Estimated by a model fitted to DFT

## MnIr(110) grown on Pd20Te7(11-20)
estimated r2SCAN+rVV10 results
work of separation per unit area: 3.25 J/m²

## Mn2Au(110) grown on Nb(110)
estimated r2SCAN+rVV10 results
work of separation per unit area: 3.51 J/m²

## TmAu(100) grown on Ti(0001)
estimated r2SCAN+rVV10 results
work of separation per unit area: 3.5 J/m²

## InPO4(011) grown on YTaO4(001)
estimated r2SCAN+rVV10 results
work of separation per unit area: 1.48 J/m²

## Cr2AlC(0001) grown on TaSi2(10-10)
estimated r2SCAN+rVV10 results
work of separation per unit area: 4.35 J/m²

## I4/mmm HfH2(112) on P-31m Li2ZrF6(10-11)
estimated r2SCAN+rVV10 results
remark: this method failed a lab check: work of separation
work of separation per unit area: 0.7 J/m²

## P6/mmm NbB2(10-11) on P4/nmm CuMnAs(001)
estimated r2SCAN+rVV10 results
work of separation per unit area: 3.06 J/m²

## NdBO3(100) grown on SrO(100)
estimated r2SCAN+rVV10 results
work of separation per unit area: 0.81 J/m²